Values estimated by a neural network

ML-DFT-r2SCAN gives SrWO4·H2O in P21/c a shear modulus of 24.0 GPa.
ML-DFT-r2SCAN predicts that Ca$_3$Sb$_2$Se$_2$S$_4$ in R$\bar{3}$m has a bulk modulus of 34.5 GPa.
ML-r2SCAN+rVV10 with HSE06 band edges predicts that the CuZn (110)/Li-ended LiAlO$_2$ (101) (γ-LiAlO2 type) interface has an electron barrier of 2.87 eV.
ML-DFT-r2SCAN predicts that Ru$_5$Pd$_5$U$_4$La$_6$C$_2$N$_3$ in P4/mmm has a plasma energy in r2SCAN of 2.60 eV.
ML-r2SCAN with HSE06's shift predicts that In$_{0.21}$Te$_{0.69}$Se$_{0.1}$ glass (remark: a learned potential made the glass; this method failed a lab check) has an estimated Tauc gap of 0.73 eV.
ML-r2SCAN with HSE06 band edges predicts that a Pb/CdS (10$\bar{1}$0) Schottky contact (remark: this method failed a lab check) has an electron barrier of 0.25 eV.
ML-DFT-HSE06 predicts that amorphous As30Si8Se47Te15 (remark: a learned potential made the glass) has an estimated gap without tail states of 2.05 eV.
ML-DFT-HSE06 predicts that Sb$_{0.14}$Se$_{0.75}$S$_{0.11}$ glass (remark: a learned potential made the glass) has an estimated gap without tail states of 1.78 eV.
ML-DFT-r2SCAN predicts that Hf$_4$Cr$_3$Ag$_2$Si$_3$O$_{24}$ in P1 (remark: without LO-TO splitting) has a top optical phonon of 1107 cm⁻¹.
ML-r2SCAN+rVV10 gives Ni8RuAu2 in C2/m a plasma frequency of 4.30 eV.
ML-DFT-r2SCAN gives GaNbCaSrO$_6$ in C2/m a hole mass of 2.36 m_e.
ML-DFT-r2SCAN predicts that Hf$_{12}$Ru$_{19}$Er$_5$ in P$\bar{6}$2m has a plasma frequency of 2.97 eV.
ML-DFT-r2SCAN gives Cd$_3$Pd$_4$ in R$\bar{3}$ a plasma frequency of 5.24 eV.
ML-DFT-r2SCAN gives Pd$_4$SnMn$_2$Sr$_4$ in Pa$\bar{3}$ a bulk modulus of 53 GPa.
ML-r2SCAN+rVV10 predicts that GeS$_2$ in Fdd2 has a mean lattice thermal conductivity with one isotope of each element at 300 K by the Boltzmann equation in r2SCAN of 0.81 W/(m K).
ML-DFT-HSE06 gives Al$_2$BaS$_4$ in I422 an estimated band gap of 4.72 eV.